# Predictions of a model fitted to DFT for possibly hypothetical materials

1. wurtzite-derived Mg2PN3, neutral missing N atom, N-rich: ML-r2SCAN E_form 4.5 eV
2. BaZnPF (P4/nmm), neutral missing F atom, F-rich: ML-r2SCAN E_form 5.9 eV
3. Tb2Au2In (P4/mbm), neutral missing Au atom, Au-rich: ML-r2SCAN E_form 1.8 eV
4. SrMn3S4 (P2/c), neutral missing S atom, S-rich: ML-r2SCAN E_form 3.7 eV
5. V8GaO4 (C2/m), neutral missing Ga atom, Ga-rich: ML-r2SCAN E_form 2.6 eV
6. Ba3Ta5Co3F3 (I4/mcm), neutral missing Co atom, Co-rich: ML-r2SCAN E_form 2.0 eV
7. BZrN2 (R-3m), neutral missing N atom, N-rich: ML-r2SCAN E_form 3.6 eV
8. Ni3Sb2O8 (Cmce), neutral missing O atom, O-rich: ML-r2SCAN+U E_form 2.7 eV
9. GeFe3Al4 (P4/mmm), neutral missing Fe atom, Fe-rich: ML-r2SCAN E_form 0.5 eV
10. In3Ga3Sn8 (Immm), neutral Ga vacancy, Ga-rich: ML-r2SCAN E_form 0.2 eV
11. Mg2Al2O5 (Amm2), neutral O vacancy, O-rich: ML-r2SCAN E_form 6.7 eV
12. K2MgZn2Ni2H10 (C2/c), neutral missing Zn atom, Zn-rich: ML-r2SCAN E_form 0.5 eV
13. SrMgSn (Pnma), neutral missing Mg atom, Mg-rich: ML-r2SCAN E_form 1.2 eV
14. SiTeO5 (P4), neutral missing Te atom, Te-rich: ML-r2SCAN+U E_form 10.4 eV
15. Y3SnN (Pm-3m), neutral missing Sn atom, Sn-rich: ML-r2SCAN E_form 3.8 eV
16. ScPdZnCu (P-1), neutral Cu vacancy, Cu-rich: ML-r2SCAN E_form 0.8 eV